{"compound": "Pd5Pt6Bi", "space_group": "Immm", "method": "ML-r2SCAN meta-GGA", "imaginary part of the interband dielectric function at 3 eV": 11.9}
{"compound": "Y3Al4Ni3P4IrPd", "space_group": "C2/m, No. 12", "method": "ML-r2SCAN meta-GGA", "bulk modulus of elasticity [GPa]": 133}
{"compound": "Mg3O2(BO3)", "space_group": "Pbam, No. 55", "method": "ML-r2SCAN+U shifted to the HSE06 gap", "birefringence (λ = 589 nm)": 0.190}
{"compound": "La2Ni4ZnAs3", "space_group": "P-4m2, No. 115", "method": "ML-r2SCAN meta-GGA", "imaginary part of the dielectric constant at a wavelength of 633 nm": 14.4}
{"compound": "Y3VSn6Pt9", "space_group": "P2/m, No. 10", "method": "ML-r2SCAN meta-GGA", "reflectance at 550 nm [%]": 51.3}
{"compound": "Rh2TaAl", "space_group": "Fm-3m", "method": "ML-r2SCAN meta-GGA", "absorption cross section per unit volume of a small sphere in water from 700 to 1350 nm [μm²/μm³]": 7.98}
{"compound": "film of Ca(001) on bixbyite-type Sc2O3(110)", "method": "ML-r2SCAN+rVV10", "remark": "this method failed a lab check", "contact angle (CA) [°]": 2}
{"compound": "Sc4Se3OCl4", "space_group": "Cmm2, No. 35", "method": "ML-r2SCAN+D4", "ρ_calc [g/cc]": 3.36}
{"compound": "La2CoNi3Al4", "space_group": "P-3, No. 147", "method": "ML-r2SCAN meta-GGA", "ρ_calc [g/cc]": 5.74}
{"compound": "RbCsSe", "space_group": "Pnma, No. 62", "method": "ML-r2SCAN meta-GGA", "electronic band gap at the r2SCAN level without SOC [eV]": 2.59}
{"compound": "Ni2V4O9", "space_group": "C2/c, No. 15", "method": "ML-r2SCAN+U", "maximum on-site magnetic moment [μ_B]": 1.67}
{"compound": "Ca2Pt5Ni5", "space_group": "Pmmm, No. 47", "method": "ML-r2SCAN meta-GGA", "absorption cross section per unit volume of a small sphere in water from 700 to 1350 nm [μm²/μm³]": 4.07}
{"compound": "Pt7Zn", "space_group": "Fm-3m, No. 225", "method": "ML-r2SCAN meta-GGA", "elastic stiffness constant C12 [GPa]": 222}
{"compound": "C4H7CdIN2OS2", "space_group": "P21/c, No. 14", "method": "ML-r2SCAN+rVV10 shifted to the HSE06 gap", "birefringence Δn at long wavelengths": 0.164}
{"compound": "(010)-oriented LaCO surface", "space_group": "C2/m, No. 12", "system": "from the bulk band edges", "method": "ML-r2SCAN meta-GGA", "conduction band minimum below the vacuum level [eV]": 1.72}
{"compound": "MgV2Ir3", "space_group": "P4/mmm, No. 123", "method": "ML-r2SCAN meta-GGA", "volume scaling exponent of the magnetic moment": 2.49}
{"compound": "CdIr4Au5", "space_group": "P4/mmm, No. 123", "method": "ML-r2SCAN meta-GGA", "⟨ε_2^inter⟩ (800–2500 nm)": 58.9}
{"compound": "Ca2TaN3", "space_group": "C2/m, No. 12", "system": "Li_{Ca}, under the most favorable growth conditions for the defect", "method": "ML-r2SCAN with HSE06 band edges", "remark": "further charges may be stable", "formation energy in the +1 charge state with the Fermi level at the valence band maximum [eV]": 1.94}
{"compound": "YCuZnP2", "space_group": "P3m1", "method": "ML-r2SCAN shifted to the HSE06 gap", "ordinary refractive index at 589 nm": 4.70}
{"compound": "Sc2NiSnO6", "space_group": "P21/c, No. 14", "method": "ML-r2SCAN+U", "elastic stiffness constant C11 [GPa]": 308}
{"compound": "CaAgPaS4", "space_group": "Imma, No. 74", "method": "ML-r2SCAN+rVV10", "DOS effective mass m*_DOS (holes) [m_0]": 2.50}
{"compound": "GeH2Cl", "space_group": "R-3m, No. 166", "method": "ML-r2SCAN+rVV10", "valence-band hole effective mass within the ab plane [m_0]": 1.08}
{"compound": "Na2SrHfTeAs2S6", "space_group": "P-1, No. 2", "method": "ML-r2SCAN+rVV10 shifted to the HSE06 gap", "predicted onset energy in excess of the band gap E_g [eV]": 0.207}
{"compound": "MgAl2TeSe3", "space_group": "P1, No. 1", "method": "ML-r2SCAN+rVV10", "frequency of the highest longitudinal optical (LO) mode at the Γ point [cm-1]": 399}